compound; theory; remark; work of separation [J/m²]
rock salt-structured NbN(001)/Sn(100) interface; ML-r2SCAN+rVV10; this method failed a lab check; 1.25